1. Y2Mg2Ti9FeOs3 (space group C2/m): ML-r²SCAN C33 169 GPa
2. Ti15Cr4Sn9As2 (space group I4/mmm): ML-r²SCAN C33 192 GPa
3. Ni5Al3 (space group Cmmm): ML-r²SCAN C33 264 GPa
4. Y2NiAl3 (space group Cm): ML-r²SCAN C33 145 GPa
5. SrZnGe2 (space group Cmcm): ML-r²SCAN C33 108 GPa
6. GdRuGa (space group P4/nmm): ML-r²SCAN C33 108 GPa
7. V3Si3Ni56GeW (space group C2/c): ML-r²SCAN C33 356 GPa
8. Ga5SiAsPt (space group P2/m): ML-r²SCAN C33 134 GPa
9. LaSc3O6 (space group P2_1/m): ML-r²SCAN C33 286 GPa
10. Ag2BeSiTeS3 (space group Cm): ML-r²SCAN+rVV10 and r²SCAN C33 89 GPa
11. Co3Sb4O6F6 (space group R3): ML-r²SCAN+U and HSE06 C33 108 GPa
12. VIr2Zn (space group P4/mmm): ML-r²SCAN C33 312 GPa
13. Pd2AuAl3 (space group P-3m1): ML-r²SCAN C33 270 GPa
14. La2Al7Si (space group P-4m2): ML-r²SCAN C33 118 GPa
15. Ba3CdTeO6 (space group R-3): ML-r²SCAN C33 147 GPa
16. Mn2SrZn3 (space group P4/mmm): ML-r²SCAN C33 79 GPa
17. GdOs8 (space group P6/mmm): ML-r²SCAN C33 474 GPa
18. Y11Al2Bi2C4Se3 (space group P-6m2): ML-r²SCAN C33 145 GPa
19. Sc8AlIn2Si2SnPt2 (space group R-3m): ML-r²SCAN C33 168 GPa
20. Co6IrPt (space group P-62c): ML-r²SCAN C33 388 GPa
21. C6H2Cs2N2O4 (space group P43): ML-r²SCAN+rVV10 C33 34 GPa
22. SiFeP (space group Pnma): ML-r²SCAN C33 372 GPa
23. Nb2WSe2Te4 (space group Cm): ML-r²SCAN+rVV10 C33 84 GPa
24. Pd3Zn5 (space group Cmmm): ML-r²SCAN C33 183 GPa